ML-r²SCAN+rVV10 gives ordered Zr$_{0.25}$Ti$_{0.75}$O$_{2}$ [P4$_{2}$/mcm] (T = 300 K) a percentage contribution of four-phonon processes to the scattering of heat-carrying phonons of 16.4. ML-hybrid DFT (HSE06) gives the Cu$_{2}$Ga$_{4}$Te$_{7}$ (11$\bar{2}$) surface [C2] (from the bulk band edges) an EA of 3.94 eV.